Compound	Space group	Functional	Refractive index in the long-wavelength limit
TiMgCa2O5	Ima2	ML-r2SCAN shifted to the HSE06 gap	1.93
CuTePdF12	C2/m	ML-r2SCAN+rVV10 shifted to the HSE06 gap	1.72
In2Sr3As2P2O16	R-3	ML-r2SCAN shifted to the HSE06 gap	1.74
Cd2Cs2Se2S	C2/m	ML-r2SCAN shifted to the HSE06 gap + SOC	2.19